Machine-learning estimates, not calculations

Task: estimate the surrogate HSE06 result for an interstitial Cl atom and Si occupying one Zn site side by side in zinc-blende ZnS (F-43m).
Answer: pair binding energy at total charge +2 0.3 eV

Task: estimate the ML-estimated HSE06 result for an extra Ga atom between lattice sites paired with the Cu_Ga substitutional defect at nearest-neighbour distance in wurtzite GaN (P63mc).
Answer: binding energy evaluated at the valence band's top 2.7 eV